These calculated values have been blurred a little, so none is exact.

For a P-3m1 SrZn2P2(0001)/P4_2/nmc HfO2(101) stack, the barrier height for holes going from the film to the substrate at the approximate r2SCAN+rVV10 with HSE06 band edges level of theory is about 3.45 eV.
With exchange and correlation described by approximate r2SCAN+rVV10 with HSE06 band edges, the barrier height for holes going from the film to the substrate for a R-3m Sr3P2O8(0001)/C2/c Y2MoO6(110) stack is -0.45 eV.
Estimated barrier height for holes going from the film to the substrate for Ia-3 Lu2O3(110) on P-43m Cu3TaSe4(110) (approximate r2SCAN+rVV10 with HSE06 band edges): -2.2 eV.
Note that the approximate r2SCAN+rVV10 with HSE06 band edges barrier height for holes going from the film to the substrate for a R-3m B(01-12)/Pbca HfO2(001) stack is 3.7 eV.
With approximate r2SCAN+rVV10 with HSE06 band edges, the barrier height for holes going from the film to the substrate for a Pca2_1 HfO2(210)/Pnma Ca2GeO4(010) stack is -0.9 eV.
Going by approximate r2SCAN+rVV10 with HSE06 band edges, the barrier height for holes going from the film to the substrate for a R-3c GaF3(01-12)/P6_3mc AlN(11-20) stack should be about -3.17 eV.
Within the approximate r2SCAN+rVV10 with HSE06 band edges approximation, the barrier height for holes going from the film to the substrate for P-4m2 HgCdTe2(001) [zincblende (100)] on P4/nmm BiOBr(001) takes the value about 3.32 eV.
For a F-43m AlP(110)/C2/c Nb2O5(100) stack, we find the approximate r2SCAN+rVV10 with HSE06 band edges barrier height for holes going from the film to the substrate to be 2.21 eV.
